Surrogate-model predictions

| Compound | Symmetry | Case | Method | Remark | Transition level (-/3-) above Ev [eV] |
|---|---|---|---|---|---|
| orthorhombic HfO2 | Pca21, No. 29 | (Na_Hf–Si_Hf) defect complex | ML-predicted HSE06 | shallow levels aren't counted | 1.86 |